# Machine-learning estimates for possibly hypothetical materials (not simulated directly)

1. NaCl (100)/Sr2ZnO3 (001) (C2/c) interface: ML-r²SCAN+rVV10 (remark: this method failed a lab check) W_sep 0.58 J/m²
2. TiN (100)/SrHfO3 (010) interface: ML-r²SCAN+rVV10 (remark: this method failed a lab check) W_sep 2.62 J/m²
3. Rb2PbCl6 (110)/TbMg (111) interface: ML-r²SCAN+rVV10 (remark: this method failed a lab check) W_sep 3.74 J/m²
4. RbCl (110)/rhombohedral Al2O3 (0001) interface, coincidence cell 2: ML-r²SCAN+rVV10 (remark: this method failed a lab check) W_sep 0.89 J/m²